InO<sub>12</sub>PbTa<sub>3</sub>Zn<sub>2</sub> (space group P-1)
functional: ML-DFT-r2SCAN
Debye temperature from the mean phonon frequency: 638 K

mercury yttrium telluride HgY<sub>2</sub>Te<sub>4</sub> (space group I-4)
functional: ML-r²SCAN+rVV10
Debye temperature from the mean phonon frequency: 191 K

AsGePZn (space group I2<sub>1</sub>2<sub>1</sub>2<sub>1</sub>)
functional: ML-DFT-r2SCAN
Debye temperature from the mean phonon frequency: 402 K

zinc osmium palladium sulfide Zn<sub>2</sub>Os<sub>5</sub>Pd<sub>5</sub>S<sub>2</sub> (space group Pmmm)
functional: ML-DFT-r2SCAN
Debye temperature from the mean phonon frequency: 327 K

Al<sub>3</sub>O<sub>14</sub>Sr<sub>3</sub>TaTi<sub>2</sub> (space group P321)
functional: ML-DFT-r2SCAN
Debye temperature from the mean phonon frequency: 753 K

cadmium indium mercury selenide CdIn<sub>4</sub>HgSe<sub>8</sub> (space group P2<sub>1</sub>)
functional: ML-DFT-r2SCAN
Debye temperature from the mean phonon frequency: 243 K

calcium tin oxide CaSn<sub>3</sub>O<sub>4</sub> (space group P-62c)
functional: ML-DFT-r2SCAN
Debye temperature from the mean phonon frequency: 510 K

cerium chromium sulfide CeCrS<sub>3</sub> (space group Pnma)
functional: ML-DFT-r2SCAN
Debye temperature from the mean phonon frequency: 411 K

SrVTi4O10 (space group I-42d)
functional: ML-DFT-r2SCAN
Debye temperature from the mean phonon frequency: 705 K

Rb2BiF8 (space group Imm2)
functional: ML-DFT-r2SCAN
Debye temperature from the mean phonon frequency: 408 K

rhodium silicide (space group P2<sub>1</sub>/c)
functional: ML-DFT-r2SCAN
Debye temperature from the mean phonon frequency: 476 K

radium beryllium phosphide RaBe<sub>2</sub>P<sub>2</sub> (space group I4/mmm)
functional: ML-DFT-r2SCAN
Debye temperature from the mean phonon frequency: 546 K

AlVGa2Fe2Te3S18 (space group P21/c)
functional: ML-r²SCAN+U
Debye temperature from the mean phonon frequency: 437 K

BeCo<sub>2</sub>GeTe<sub>4</sub> (space group I-4)
functional: ML-r²SCAN+rVV10
Debye temperature from the mean phonon frequency: 338 K

Rb2GeNbO6 (space group P-31c)
functional: ML-DFT-r2SCAN
Debye temperature from the mean phonon frequency: 582 K

strontium palladium vanadium oxide Sr<sub>2</sub>PdVO<sub>6</sub> (space group P-1)
functional: ML-r²SCAN+U
Debye temperature from the mean phonon frequency: 603 K

CaO<sub>12</sub>S<sub>3</sub>Zr (space group R3c)
functional: ML-DFT-r2SCAN
Debye temperature from the mean phonon frequency: 963 K

Ag<sub>2</sub>CdS<sub>4</sub>Si (space group I-42m)
functional: ML-r²SCAN+rVV10
Debye temperature from the mean phonon frequency: 395 K

BaV2O(PO4)2 (space group P31c)
functional: ML-r²SCAN+U
Debye temperature from the mean phonon frequency: 880 K

Sr3SbN (space group P63/mmc)
functional: ML-r²SCAN+rVV10
Debye temperature from the mean phonon frequency: 317 K

AgCsS (space group Pnma)
functional: ML-r²SCAN+rVV10
Debye temperature from the mean phonon frequency: 224 K

gallium aluminum vanadium oxide Ga<sub>2</sub>AlVO<sub>6</sub> (space group P1)
functional: ML-r²SCAN+U
Debye temperature from the mean phonon frequency: 790 K

RhSiTe3 (space group R-3)
functional: ML-r²SCAN+rVV10
Debye temperature from the mean phonon frequency: 329 K

NdCrO3 (space group Pnma)
functional: ML-DFT-r2SCAN
Debye temperature from the mean phonon frequency: 680 K